Estimated by a model fitted to DFT

* P63/mcm Hf5Ge3(0001) on Fm-3m PtIn2(111): ML-estimated r2SCAN+rVV10 interfacial work of separation 3.15 J m⁻²
* Pnma TiB(001)/Fm3̄m Li₂Se(110) interface: ML-estimated r2SCAN+rVV10 (remark: this method failed a lab check: work of separation) interfacial work of separation 1.28 J m⁻²
* P3̄m1 ZrTe₂(0001)/Pnma Ca₂Sn(100) interface: ML-estimated r2SCAN+rVV10 (remark: this method failed a lab check: work of separation) interfacial work of separation 0.96 J m⁻²
* TiAl(101) on TiAl-terminated Ti₃AlC(111): ML-estimated r2SCAN+rVV10 (remark: this method has passed no lab check, and failed one on pairs that react) interfacial work of separation 3.98 J m⁻²
* Cmc2₁ Bi₂GeO₅(110)/P6₃/mmc LaSeF(101̄2) interface: ML-estimated r2SCAN+rVV10 interfacial work of separation 1.53 J m⁻²
* F4̄3m GaP(100)/P4/nmm SrTiN₂(001) interface: ML-estimated r2SCAN+rVV10 interfacial work of separation 1.34 J m⁻²
* C2/m TiO(001)/I4/m Zr₅Te₄(110) interface: ML-estimated r2SCAN+rVV10 interfacial work of separation 1.5 J m⁻²
* Pmmn CuTe(001) on I4/mmm Bi2O2Se(112): ML-estimated r2SCAN+rVV10 (remark: this method failed a lab check: work of separation) interfacial work of separation 0.38 J m⁻²
* I4/mmm Pr₂O₂Te(103)/P4̄2₁m BaTe₃(100) interface: ML-estimated r2SCAN+rVV10 interfacial work of separation 0.61 J m⁻²
* C2/c Ta2O5(100) on R-3m NaRhO2(0001): ML-estimated r2SCAN+rVV10 interfacial work of separation 1.01 J m⁻²
* Fm-3m YSe(100) on Pm-3m NbO(100): ML-estimated r2SCAN+rVV10 interfacial work of separation 2.06 J m⁻²
* Fd3̄m Fe₃O₄(110)/P2₁3 PtAl(110) interface: ML-estimated r2SCAN+rVV10 interfacial work of separation 1.94 J m⁻²